ML-r²SCAN predicts that Ca2RhGa6 (C2/m) has a volume of 18.8 Å³/atom. ML-r²SCAN gives ScIrSi3 (I4mm) an interband ε2 (1.25 eV) of 30.2. ML-r2SCAN with independent particles and HSE06's gap predicts that Na3LiH4 (Cmmm) has a Abbe number of 19.4. ML-r²SCAN gives Sr6Hf2Ni3Pd4Rh (P-31c) a formation energy with spin-orbit coupling of -0.37 eV/atom.